Estimates, from a fitted model

Columns: ML-estimated fundamental band gap [eV]; ML-estimated highest zone-centre phonon frequency [cm⁻¹]; ML-estimated total thermal conductivity [W/(m K)]
As6Pd4SO19 = 2.17 1016 4.74
Zn3O4 = 2.96 653 8.6
Eu(AsS₂)₂ = 1.66 384 1.26
Cs₂Te₀.₈₅Ge₀.₁₅Cl₆ = 2.73 308 0.457
Ba5B3Br0.05O9F0.95 = 5.37 1332 1.46
AgLa0.9Sm0.1GeS4 = 2.69 408 0.73
Fe₂S₀.₇O₂.₃ = 1.43 751 3.68
ScP₀.₈₅Nb₀.₁₅O₄ = 5.31 1118 6.4
SrF₀.₃Cl₀.₇BiS₂ = 1.10 324 1.04
Ga₂NCl₃ = 4.33 728 2.71
Sb0.5Y0.5Te0.43S0.56Se0.01 = 0.77 307 6.9
SrMg₁₁Sb₅As₃ = 1.07 276 2.21
CsNdCd₀.₉₂Zn₀.₀₈Te₃ = 1.80 170 0.64
Rb₀.₂₅Cs₀.₇₅TmS₂ = 3.78 284 1.84
NdBiTe₂O₉ = 3.08 797 1.46
Al₂FeTe₄ (Fd3̄m, cubic) = 1.21 357 1.78
SrReAs₃O₉ = 1.96 912 1.98
AsS₆IF₆ = 2.55 724 0.88
Sn₃Cu₅Al₄S₁₄ = 1.62 460 1.68
In₄.₅Bi₂₁.₅S₃₈ = 1.05 296 0.70
Rb7Nb0.95Ta0.05As4 (Pmn21) = 1.22 290 0.62
BaCuSe₀.₉S₀.₁O = 1.23 541 1.30
CrSe₃ = 0.51 296 2.48
Ga₁.₈Cu₀.₁₂Se₂.₈₈ = 1.94 282 2.26